Surrogate-model predictions

formula	method	remark	ideal work of separation [J/m2]
P4/mmm MnPd(001) on P213 RuSi(110)	surrogate r²SCAN+rVV10	this method failed a lab check: work of separation	3.77
Im-3m Fe(110) on Fd-3m YPt2(111)	surrogate r²SCAN+rVV10	-	3.65
P-6m2 InSe(0001) on R-3m KYS2(0001)	surrogate r²SCAN+rVV10	-	0.22
Zn2PN3(100) with a Ba3P2O8(0001) overlayer	surrogate r²SCAN+rVV10	-	0.68
FeSi-structured RhSi(110) with an AgMg(110) overlayer	surrogate r²SCAN+rVV10	this method has passed no lab check, and failed one on pairs that react	2.28
V2GaC(10-10) with a V2AlC(10-10) overlayer	surrogate r²SCAN+rVV10	-	5.01
C2/m Pt3Si(110) on Pnma BaCO3(001)	surrogate r²SCAN+rVV10	this method failed a lab check: work of separation	0.47
CuAlTe2(001) with a Tl(0001) overlayer	surrogate r²SCAN+rVV10	this method failed a lab check: work of separation	0.41
Si(110) with a NdS2(100) overlayer	surrogate r²SCAN+rVV10	-	1.2
Pnma LaScO3(001) on Imma MgB7(010)	surrogate r²SCAN+rVV10	-	2.16
SrZnF4(001) with a Ta(100) overlayer	surrogate r²SCAN+rVV10	this method failed a lab check: work of separation	1.69
P63/mmc InSe(0001) on Fm-3m HgF2(111)	surrogate r²SCAN+rVV10	-	0.5